Estimated by a model fitted to DFT

At the estimated HSE06 level, the K interstitial adjacent to P substituting for Si in silicon (remark: shallow levels aren't counted) shows a CBM-referenced depth of ε(+2/0) of 0.26 eV. At the ML-estimated HSE06 level, the first-neighbour pair formed by the F_i defect and the Zn monovacancy in wurtzite ZnO (remark: shallow levels aren't counted) shows a transition level above valence band (+1/0) of 0.35 eV. At the estimated HSE06 level, the Mo-on-Al substitution and the F_O substitutional defect side by side in theta-Al2O3 shows a binding energy (positive if they attract) (Fermi level at the conduction band's bottom) of 1.62 eV. According to ML-estimated HSE06, W on Hf's site next to interstitial Li in monoclinic HfO2 (remark: shallow levels aren't counted) has an energy of the +3/+2 transition above the valence band top of 2.63 eV. According to surrogate HSE06, the nearest-neighbour configuration of the Mg_Sn substitutional defect and F at a site normally held by O in rutile SnO2 (P42/mnm) has an energy gain upon F_O(+1) + Mg_Sn(-2) → F_O–Mg_Sn(-1) of 1.47 eV. At the ML-HSE06 level, the nearest-neighbour pair of the Sc_Hf substitutional defect and La on the Hf sublattice in HfZrO4 (Pc) (an ordered alloy) shows a reaction energy gain for La_Hf(+1) + Sc_Hf(0) → La_Hf–Sc_Hf(+1) of 1.07 eV. At the surrogate r²SCAN level, diffusion of interstitial vanadium in bulk 2H-WSe2 (2+ charge state) shows a migration barrier of 1.45 eV. At the ML-HSE06 level, a nearest-neighbor pair of interstitial O and an extra, interstitial N atom in wurtzite GaN (remark: shallow levels aren't counted) shows a depth of the +2/+1 level below the CBM of 2.72 eV. According to estimated HSE06, a complex of C on the O sublattice and the K_Si substitutional defect at nearest-neighbour separation in zircon-type HfSiO4 (remark: shallow levels aren't counted) has a ε(+3/+2) referenced to the valence band edge of 2.53 eV. At the ML-estimated HSE06 level, Mg on In's site next to N on O's site in InGaZnO4 (P2/m) (an ordered alloy) (remark: shallow levels aren't counted) shows a transition level above valence band (+3/-1) of 1.56 eV. According to surrogate HSE06, Nb on Al's site next to a vacancy of N in wurtzite AlN (P63mc) has a binding energy for E_F pinned at the conduction band's bottom of 3.06 eV. According to ML-HSE06, vacancy-mediated Sr diffusion in SiC (P63mc) (4H, on C's site, paired with a vacancy of C, charge -2) has an energy barrier for diffusion (excluding formation) of 4.37 eV. According to ML-HSE06, B interstitial with charge -1 in GeO2 (P3121) (α-quartz) has a migration barrier of 2.23 eV. According to surrogate HSE06, a complex of the Au_Ge substitutional defect and O at a site normally held by Si at nearest-neighbour separation in zinc-blende SiGe (F-43m) (an ordered alloy) has a binding energy of the 0 complex of 1.8 eV. According to estimated HSE06, the Ag_In-Cd_Ga pair in CuAu-I ordered InGaAs2 (an ordered alloy) has a binding energy (positive if they attract) (Ag_In(-1) + Cd_Ga(-1) → Ag_In–Cd_Ga(-2)) of -0.19 eV. At the estimated HSE06 level, the Cu_i defect as a nearest neighbour of Pd at a site normally held by C in diamond shows a binding energy of the neutral pair of 3.32 eV. According to estimated r2SCAN, the -5 state of Lu(Zr) diffusing via V(Zr) in tetragonal ZrO2 has an activation energy for migration of 3.14 eV. At the ML-HSE06 level, Mo on interstitial sites in charge state +1 in bixbyite In2O3 shows a kinetic barrier to long-range diffusion of 1.63 eV. At the ML-predicted HSE06 level, the first-neighbour pair formed by C at an interstitial site and B occupying one Si site in β-Si3N4 (remark: shallow levels aren't counted) shows a position of the +1/0 level above the VBM of 2.24 eV. According to ML-estimated HSE06, Na on B's site next to interstitial Ni in bulk hexagonal BN (remark: shallow levels aren't counted) has a position of the +1/0 level above the VBM of 1.26 eV. According to ML-estimated HSE06, the La-on-Ti substitution adjacent to I at a site normally held by O in anatase TiO2 has a binding energy evaluated at the host's own trapped hole's level of 0.27 eV. According to ML-HSE06, substitutional Ni on the W sublattice next to O replacing a S atom in bulk 2H-WS2 has a reaction energy gain for Ni_W(-1) + O_S(0) → Ni_W–O_S(-1) of 0.19 eV. According to ML-estimated HSE06, In on the Ca sublattice in the first coordination shell of P occupying one Ca site in fluorite CaF2 (remark: shallow levels aren't counted) has a transition level above valence band (-3/-4) of 8.49 eV. At the ML-HSE06 level, substitutional Ca on the Y site immediately neighbouring substitutional C on the O site in bixbyite Y2O3 (remark: shallow levels aren't counted) shows a E(-1/-2) − E_VBM of 3.78 eV.